Estimates, from a fitted model

For each compound: ML-estimated melting temperature [kelvins]; ML-estimated thermal conductivity [W/(m K)]; ML-estimated Debye characteristic temperature [K]
Si1 W2: 2500 15 400
SiH4: 100 6.9 220
HoS₀.₉₉O₀.₀₁ (#225): 2600 31 260
thallium pertechnetate: 710 1.3 160
Mg6 O5 S1: 2500 11 800
Br4 Ni1 Rb2: 800 0.77 130
Rb3Zn2Br3Cl4: 650 0.61 160
DySe (Fm-3m): 2500 21 220